Calculated results with some random noise added

## fluorite-type CoSi$_2$, Mn–vacancy pair moving on the Co sublattice
approximate r2SCAN meta-GGA results
remark: The search reached its limit of time before it had tried every likely hop, so a lower path is likelier than usual
energy barrier for migration in at least the [0 1 1] direction: 2.45 eV

## α-quartz SiO$_2$, interstitial F diffusion, charge state -1
approximate r2SCAN meta-GGA results
barrier to migration in the [0 0 1] direction: 0.54 eV

## polar orthorhombic HfO$_2$, interstitial In diffusion, charge state +1
approximate r2SCAN meta-GGA results
barrier to migration in the [0 0 1] direction: 1.7 eV

## ZrO2 in P42/nmc, F migration by the interstitial mechanism, tetragonal, charge -1
approximate HSE06 hybrid DFT results
remark: With this defect the whole of the smaller supercell can distort from the tetragonal structure, and fall in r2SCAN by 0.4 eV
migration barrier for 3D percolation: 1.39 eV

## zinc-blende GaSb, interstitial Cl diffusion, charge state -1
approximate r2SCAN meta-GGA results
migration barrier for 3D percolation: 1.08 eV

## rock-salt MgO, Na–vacancy pair moving on the Mg sublattice, charge state -3
approximate r2SCAN meta-GGA results
remark: The guest and the vacancy have formal charges of one sign, so they may repel, and be kept together only by the definition
migration barrier for 3D percolation: 1.54 eV

## rhombohedral LiTaO$_3$, interstitial Au diffusion, charge state +3
approximate r2SCAN meta-GGA results
migration barrier for 3D percolation: 1.77 eV

## wurtzite AlN, Zn–vacancy pair moving on the Al sublattice, charge state -4
approximate r2SCAN meta-GGA results
remark: The guest and the vacancy have formal charges of one sign, so they may repel, and be kept together only by the definition
migration energy barrier E$_m$ parallel to the (0 0 1) plane: 1.5 eV

## rutile TiO$_2$, Sn–vacancy pair moving on the Ti sublattice, charge state -4
approximate HSE06 hybrid DFT results
barrier to migration in the [0 0 1] direction: 2.29 eV

## θ-Al$_2$O$_3$, Hf–vacancy pair moving on the Al sublattice, charge state -2
approximate r2SCAN meta-GGA results
barrier to migration in the [0 1 0] direction: 2.37 eV

## MoS2 in P63/mmc, C migration by the interstitial mechanism, bulk 2H, charge 0
approximate r2SCAN meta-GGA results
migration energy barrier E$_m$ parallel to the (0 0 1) plane: 2.39 eV

## fcc Ir, Au–vacancy pair moving on the Ir sublattice
approximate r2SCAN meta-GGA results
migration barrier for 3D percolation: 2.83 eV